{"formula": "triclinic Rb5NaLa2Si2F20", "sg": "No. 2", "xc": "ML-r²SCAN", "average electron effective mass [m₀]": 36}
{"formula": "orthorhombic OF2 (oxygen difluoride)", "sg": "No. 41", "xc": "ML-r2SCAN0", "remark": "without LO-TO splitting", "top zone-centre optical mode [cm^-1]": 1313}
{"formula": "monoclinic GaScO2(OF)2", "sg": "No. 4", "xc": "ML-r2SCAN+U", "shear modulus μ [GPa]": 59}
{"formula": "TaNi2 in contact with GaP(001)", "xc": "ML-r²SCAN", "specific interface energy γi [J/m2]": 0.8}
{"formula": "rhombohedral BaGaOAs", "sg": "No. 166", "xc": "ML-r²SCAN", "ion-clamped dielectric constant": 7.7}
{"formula": "P63/mmc La(0001) on R-3c AlF3(01-12)", "xc": "ML-r2SCAN+rVV10", "remark": "this method failed a lab check", "work of interfacial separation [J/m2]": 1.0}
{"formula": "amorphous Ta23Sn3.2Ti3.2O70.5", "xc": "ML-r2SCAN with HSE06's shift", "remark": "a learned potential made the glass; this method failed a lab check", "predicted Tauc gap [eV]": 4.4}
{"formula": "orthorhombic CoZr2TeO8", "sg": "No. 65", "case": "Zr_Co, in the growth that favours it most", "xc": "ML-r2SCAN with HSE06 band edges", "remark": "further charges may be stable", "formation energy (EF = Eg/2) [eV]": 1.5}
{"formula": "tetragonal Sr2PaNbPt4", "sg": "No. 87", "xc": "ML-r²SCAN", "shear modulus μ [GPa]": 32}
{"formula": "amorphous iron-tantalum-boron (81 at.% Fe, 13 at.% Ta and 6 at.% B)", "xc": "ML-r²SCAN", "remark": "a learned potential made the glass; the modulus is about 15% above a fully relaxed glass's", "Young's modulus [GPa]": 150}
{"formula": "monoclinic Y(SeO3)F", "sg": "No. 14", "xc": "ML-r²SCAN", "average electron effective mass [m₀]": 1.9}
{"formula": "GaTe monolayer in contact with Ta2Se", "xc": "ML-r2SCAN+rVV10", "unrelaxed separation energy per unit area [J/m2]": 0.3}